Neural-network predictions (not calculations):

Compound  Space group  Method  Result
Zn₄Ga₄Ag₄Se₉S₃  No. 49  ML-r2SCAN and r2SCAN+rVV10  ε∞ 6.87
Ca₄OF₆  No. 137  ML-DFT (r2SCAN)  ε∞ 2.31
Cs₂Rb₃TlF₆  No. 12  ML-DFT (r2SCAN)  ε∞ 2.39
Mg₂Ti₆O₁₁N₂  No. 8  ML-r2SCANh  ε∞ 5.19
CuBaVO₄  No. 63  ML-DFT (r2SCAN)  ε∞ 5.07
SnSO₄  No. 11  ML-DFT (r2SCAN)  ε∞ 3.32
AlGeSbO₆  No. 149  ML-hybrid DFT (HSE06)  ε∞ 3.68
Mg2VO4Br  Pbcm  ML-DFT (r2SCAN)  electronic contribution to the dielectric constant from r2SCAN 3.41
C₁₀H₁₀CaO₈S₂  No. 2  ML-DFT (r2SCAN)  electronic contribution to the dielectric constant from r2SCAN 2.88
HoLuIn₂O₆  No. 2  ML-HSE06, on the structure from r2SCAN  ε∞ 3.85
ZnIn2O4  Fd-3m  ML-r2SCAN0  ε∞ 3.71
SrCa₂Ag₆Sn₂GeSe₁₂  No. 31  ML-DFT (r2SCAN)  electronic contribution to the dielectric constant from r2SCAN 7.30
SrP2N4  Cc  ML-DFT (r2SCAN)  ε∞ 4.07
Sr₂Pr₂MgTi₃O₁₂  No. 1  ML-hybrid DFT (HSE06)  ε∞ 4.74
Cd₃ZnSe₄  No. 215  ML-DFT (r2SCAN)  electronic contribution to the dielectric constant from r2SCAN 6.52
Rb₃HPo  No. 221  ML-DFT (r2SCAN)  ε∞ 3.77
Sn₃Ge₂F₁₀  No. 115  ML-DFT (r2SCAN)  ε∞ 3.13
Rb₄AgSn₈TeI₃Cl₁₆  No. 1  ML-HSEsol  ε∞ 4.23
Na₆Pm₄C₃O₁₅  No. 13  ML-DFT (r2SCAN)  electronic contribution to the dielectric constant from r2SCAN 3.03
Li₇TaBi₂S₄O₆  No. 1  ML-HSE06, on the structure from r2SCAN  ion-clamped dielectric constant from the HSE06 hybrid functional 4.52
NaZnPO₄·H₂O  No. 33  ML-DFT (r2SCAN)  ε∞ 2.38
Mn3Se2S  Pnnm  ML-hybrid DFT (HSE06)  ε∞ 7.19
Na₂Sr₂(CrO₄)₃  No. 199  ML-hybrid DFT (HSE06)  ε∞ 2.94
Sn2OF5  P1  ML-hybrid DFT (HSE06)  ε∞ 2.81
FrPbCl₃  No. 14  ML-hybrid DFT (HSE06)  ε∞ 3.41
Mg₆AsPN₂  No. 121  ML-DFT (r2SCAN)  electronic contribution to the dielectric constant from r2SCAN 7.49
Tm(OH)₃  No. 176  ML-hybrid DFT (HSE06)  ε∞ 3.04
Al₁₀Tl₃PtN₁₂  No. 67  ML-DFT (r2SCAN)  electronic contribution to the dielectric constant from r2SCAN 7.16
NaLiPuCl₆  No. 163  ML-hybrid DFT (HSE06)  ε∞ 2.97
PAsS₃  No. 62  ML-DFT (r2SCAN)  electronic contribution to the dielectric constant from r2SCAN 7.58
KRbLa₂Sn₃O₁₀  No. 43  ML-DFT (r2SCAN)  ε∞ 3.89
Ni(VO)₂(AsO₄)₂  No. 87  ML-r2SCAN+U and HSE06  ε∞ 4.00